A fitted model's guesses for known or invented materials (not first-principles results)

According to ML-r2SCAN+rVV10, a RuAl(110) coating on NiGe(111) (remark: this method failed a lab check) has a work of separation of 3.3 J/m². According to ML-r2SCAN+rVV10, Re(0001) on Mg-ended KMgF3(001) (cubic perovskite structure) (remark: this method failed a lab check) has a work of separation of 0.6 J/m². According to ML-r2SCAN+rVV10, a Sn(100) coating on TaSi2(11−21) (remark: this method failed a lab check) has a work of separation of 1.8 J/m². At the ML-r2SCAN+rVV10 level, a Pt(001) coating on Zr-ended Zr2SnC(0001) (remark: this method failed a lab check) shows a work of separation of 6.1 J/m². At the ML-r2SCAN+rVV10 level, Co(0001) on TiO2-ended BaTiO3(001) (cubic perovskite structure) (remark: this method failed a lab check) shows a work of separation of 1.7 J/m². According to ML-r2SCAN+rVV10, Al(111) on Ta2Si(101) (CuAl2 structure) (remark: this method failed a lab check) has a work of separation of 3.3 J/m². According to ML-r2SCAN+rVV10, a Co(0001) coating on HfSiO4(101) (remark: this method failed a lab check) has a work of separation of 1.4 J/m². According to ML-r2SCAN+rVV10, a CuZn(110) coating on CaWO4(112) (remark: this method failed a lab check) has a work of separation of 0.5 J/m². According to ML-r2SCAN+rVV10, an Al(111) coating on Al-ended Nb2AlC(0001) (remark: this method failed a lab check) has a work of separation of 2.5 J/m². According to ML-r2SCAN+rVV10, an AgMg(110) coating on CeO2(111) (remark: this method failed a lab check) has a work of separation of 1.5 J/m². At the ML-r2SCAN+rVV10 level, a CuPd(110) coating on ScB2(10−11) (remark: this method failed a lab check) shows a work of separation of 3.5 J/m². At the ML-r2SCAN+rVV10 level, a Ni(111) coating on Zr-ended ZrB2(0001) (remark: this method failed a lab check) shows a work of separation of 5.1 J/m². At the ML-r2SCAN+rVV10 level, a Na(110) coating on WO2(111) (remark: this method failed a lab check) shows a work of separation of 1.4 J/m². According to ML-r2SCAN+rVV10, Ca(111) on Ti-ended TiB2(0001) (aluminium diboride structure) (remark: this method failed a lab check) has a work of separation of 2.2 J/m². According to ML-r2SCAN+rVV10, a Ta(110) coating on YF3(111) (remark: this method failed a lab check) has a work of separation of 1.0 J/m². According to ML-r2SCAN+rVV10, an Ag(001) coating on Si2N2O(010) (remark: this method failed a lab check) has a work of separation of 1.2 J/m². At the ML-r2SCAN+rVV10 level, an Al3Sc(111) coating on Ru-ended RuSi(111) (remark: this method failed a lab check) shows a work of separation of 2.9 J/m². At the ML-r2SCAN+rVV10 level, a CuAu(101) coating on CaTiO3(001) (remark: this method failed a lab check) shows a work of separation of 0.9 J/m². According to ML-r2SCAN+rVV10, a RuAl(110) coating on TiO2-ended SrTiO3(001) (remark: this method failed a lab check) has a work of separation of 1.7 J/m². According to ML-r2SCAN+rVV10, an Au(001) coating on LiGaO2(100) (remark: this method failed a lab check) has a work of separation of 1.3 J/m². At the ML-r2SCAN+rVV10 level, an Ag(001) coating on Ta3N5(011) (remark: this method failed a lab check) shows a work of separation of 1.0 J/m². At the ML-r2SCAN+rVV10 level, an AgMg(110) coating on Ti-ended PbTiO3(100) (remark: this method failed a lab check) shows a work of separation of 1.3 J/m². According to ML-r2SCAN+rVV10, a TiN(001) coating on YAlO3(010) (remark: this method failed a lab check) has a work of separation of 1.9 J/m². At the ML-r2SCAN+rVV10 level, a CoAl(110) coating on AlF3(10−10) (remark: this method failed a lab check) shows a work of separation of 0.3 J/m².